A fitted model's guesses for materials that may not exist (not simulated directly).

* Sc2TeI4 (space group C2/m, monoclinic), hydrogen interstitial defect: an ML model of the study of a defect (r2SCAN+rVV10, against HSE06's band edges) (remark: further charges may be stable) defect formation enthalpy at mid-gap E_F under the growth conditions most favourable to the defect 1.6 eV
* CoSbS (space group P2_13, cubic), magnesium incorporated on the cobalt sublattice: an ML model of the study of a defect (r2SCAN, against HSE06's band edges) (remark: further charges may be stable) defect formation enthalpy at mid-gap E_F under the growth conditions most favourable to the defect 1.4 eV
* actinium magnesium oxide (Ac2MgO4) (space group I4/mmm, tetragonal), hydrogen interstitial defect: an ML model of the study of a defect (r2SCAN, against HSE06's band edges) (remark: further charges may be stable) defect formation enthalpy at mid-gap E_F under the growth conditions most favourable to the defect 0.6 eV
* niobium cobalt antimonide (Nb4Co5Sb5) (space group I-4, tetragonal), magnesium incorporated on the cobalt sublattice: an ML model of the study of a defect (r2SCAN, against HSE06's band edges) (remark: further charges may be stable) defect formation enthalpy at mid-gap E_F under the growth conditions most favourable to the defect 2.2 eV